So the ML-estimated lattice parameter of CeSiAu (P63mc) is 4.39 Å. So the ML-estimated band gap of Ba1 Cs1 Ga1 Se3 is 3.20 eV. So the ML-estimated volume per atom of Ca5 Mn2 is 35.0 Å³. So the ML-estimated polycrystalline Young's modulus of C4 Nb1 Se1 Ti4 is 370 GPa. So the ML-estimated band gap of Pmn21 AlHO1.97S0.03 is 7.28 eV. So the ML-estimated formation enthalpy per atom of Dy2 O7 Pb2 is -2.42 eV/atom. So the ML-estimated c lattice parameter of Bi8 O3 Pr10 [P6/mmm] is 6.3 Å. So the ML-estimated formation enthalpy per atom of Fe1 O8 Pb1 W2 (space group C2/m) is -1.96 eV/atom. So the ML-estimated Debye temperature of S1 Se2 Sr1 W1 is 307 K. So the ML-estimated hardness of Sn6 Y1 is 144 HV. So the ML-estimated linear thermal expansion coefficient of orthorhombic perovskite CsSrCl3 is 28.2 10⁻⁶ K⁻¹. So the ML-estimated band gap of MgFe2Bi6F36 is 4.27 eV. So the ML-estimated static dielectric constant of Br5 Sb1 is 5.3. So the ML-estimated Debye temperature of Ba3 Ir2 Te9 Y1 is 86.8 K. So the ML-estimated Debye temperature of As2 Er1 Ni2 is 299 K. So the ML-estimated band gap of K1 Li1 Se2 Zn1 is 3.23 eV.